Estimated by a model fitted to DFT

polar orthorhombic HfO2, Na_i interstitial beside a Ta_Hf substitution | estimated HSE06 | binding energy (positive if they attract) (Ta_Hf(0) + Na_i(+1) → Ta_Hf–Na_i(+1)): 0.21 eV